Properties predicted by machine learning for known or invented materials (not calculations)

Pt4CdSi (R-3m) by ML-r2SCAN → plasma frequency ωp 5.97 eV
Ba2Pb (Pnma), Tl on Pb's site by ML-HSE06 (remark: further charges may be stable) → ε(+1/0) − Ev 0.07 eV
Mg(HCrO4)2 (P21/c) by ML-r2SCAN → static dielectric constant 5.66
a-In44Se34W22 by ML-r2SCAN (remark: a learned potential made the glass) → static relative permittivity εr 23.8
Na3WO4Cl (P4/nmm) by ML-HSE06 → ε_inf 2.46
Y2Pd2Au (P4/mbm) by ML-r2SCAN → electrical resistivity at 300 K 31.6 uOhm cm
cadmium(II) selenide (P6_3mc), In at the Cd position by ML-HSE06 (remark: further charges may be stable) → ε(+1/0) − Ev 1.58 eV
BaLa/a-ZrO2 gate stack by ML-r2SCAN (remark: a learned potential made the glass) → ideal work of separation with unrelaxed surfaces 3.13 J m-2
amorphous Zr50Ge33Hf17 alloy by ML-r²SCAN+rVV10 (remark: a learned potential made the glass) → dens. 7.85 g/cm^3
amorphous Si78Y22 oxynitride with 9% N by ML-r2SCAN (remark: a learned potential made the glass) → predicted electronic band gap taking tail states into account 4.08 eV
amorphous Si79La21 oxynitride with 17% N by ML-r2SCAN (remark: a learned potential made the glass) → predicted electronic band gap taking tail states into account 3.61 eV
a-Si0.53Al0.26Y0.21O1.14N0.42 by an ML model of a learned potential → dens. 3.32 g/cm^3
KLiSnAs2 (C2/m) by ML-r²SCAN+rVV10 → conduction-band effective mass 0.150 m_0
Ti3Mo2Mn3 (Pmmm) by ML-r2SCAN → plasma energy ħω_p (r2SCAN) 4.25 eV
La15Cr8SbO48 (Cm) by ML-HSEsol → predicted E_gap 2.52 eV
In0.3125Al0.6875As0.5625P0.4375/Al0.8125Ga0.1875As on InP(001) by ML-HSE06 + SOC (remark: this method failed a lab check) → valence-band edge of In0.3125Al0.6875As0.5625P0.4375 above that of Al0.8125Ga0.1875As -0.12 eV